crystal  symmetry  method  remark  result
Ga20H44Li2Sb4  P-1  ML-r²SCAN+rVV10  -  estimated gap slope with log volume 0.60 eV
ScMn6W  P4/mmm  ML-DFT-r2SCAN  -  net magnetic moment 0.334 μB per atom
P213 RhSi(100) on P21/m HfSe3(001)  -  ML-r²SCAN+rVV10  -  interface dipole -0.34 eV
Na2BeGeO4  Pc  ML-r²SCAN+U and HSE06  -  largest harvesting figure 13.07 GPa
AgCaSi11  C2/m  ML-DFT-r2SCAN  -  interband ε2 (1.25 eV) 9.7
AgLa4O3Pd4Rh4  Cmmm  ML-DFT-r2SCAN  -  cohesive energy 5.43 eV/atom
Na2Ni2PaS4  C2/m  ML-DFT-HSE06  -  estimated band gap with spin-orbit coupling 0.73 eV
AuNb  P2_13  ML-DFT-r2SCAN  -  states at the Fermi level 0.80 per eV per atom
PtCoIn2  Amm2  ML-DFT-r2SCAN  -  reflectance (633 nm) 57.4 %
Au2In3ZnZr2  Amm2  ML-DFT-r2SCAN  -  Poisson ratio 0.311
O-terminated diamond(110)/VSi2 interface  -  ML-r²SCAN with HSE06 band edges  this method failed a lab check  hole barrier 2.19 eV
Ca2Mg6N6Zn  P6_3/mmc  ML-r²SCAN+SOC  -  conduction spin splitting coefficient α 0.0000 eV Å